Machine-learning estimates, not calculations

cubic ZrRu(110) on B20 PdGa(100) | ML-predicted r2SCAN+rVV10 | work of separation per unit area 3.21 J/m2